| formula | space group | functional | CBM effective mass [m_0] |
|---|---|---|---|
| Ga2GeO5 | Imm2, #44 | ML-r²SCAN | 0.3 |